ML estimates for real and hypothetical materials (not simulated directly).

When a Pd3S(001) contact to LaOS(111) is calculated with ML-r2SCAN+rVV10 with HSE06 band edges (remark: this method failed a lab check), the electron barrier is 1.90 eV.
When a WN(10-10) contact to InSe(0001) [P-6m2] is calculated with ML-r2SCAN+rVV10 with HSE06 band edges (remark: this method failed a lab check), the electron barrier is 0.46 eV.
We ran ML-r2SCAN+rVV10 with HSE06 band edges on Fm-3m Co2MnSi(111) on R-3c GaF3(0001), fit 2 (remark: this method failed a lab check) and found that its electron barrier is 1.68 eV.
When I4/mmm NbPd3(001) on Cc Cu2GeS3(010) is calculated with ML-r2SCAN+rVV10 with HSE06 band edges (remark: this method failed a lab check), the electron barrier is 0.33 eV.
We ran ML-r2SCAN+rVV10 with HSE06 band edges on a Ru(10-10) contact to NaF(100) (remark: this method failed a lab check) and found that its electron barrier is 3.44 eV.
When a Ti3Al(10-10) contact to BaTe(100) is calculated with ML-r2SCAN+rVV10 with HSE06 band edges (remark: this method failed a lab check), the electron barrier is 0.19 eV.
When Pm-3m NdHg(100) on Pnma NaMgF3(001) is calculated with ML-r2SCAN+rVV10 with HSE06 band edges (remark: this method failed a lab check; 4f levels left out), the electron barrier is 1.71 eV.
We ran ML-r2SCAN+rVV10 with HSE06 band edges on a WC(10-10) contact to YBO3(100) (remark: this method failed a lab check) and found that its electron barrier is 3.94 eV.
When an YPt3(111) contact to As2S3(010) is calculated with ML-r2SCAN+rVV10 with HSE06 band edges (remark: this method failed a lab check), the electron barrier is 1.33 eV.
We ran ML-r2SCAN+rVV10 with HSE06 band edges on Im-3m Mo(110) on I-42d CuBSe2(110) (remark: this method failed a lab check) and found that its electron barrier is 1.26 eV.
We ran ML-r2SCAN+rVV10 with HSE06 band edges on a MoSi2(001) contact to WO3(001) (remark: this method failed a lab check) and found that its electron barrier is -0.74 eV.
When a TiTe2(0001) contact to Tb2O2Te(101) is calculated with ML-r2SCAN+rVV10 with HSE06 band edges (remark: this method failed a lab check; 4f levels left out), the electron barrier is 1.85 eV.